Machine-learning estimates, not calculations

Calculations on vanadium migration by the interstitial mechanism in SiC (F-43m) (3C, charge +2) with ML-r2SCAN meta-GGA yield a migration barrier of 2.48 eV.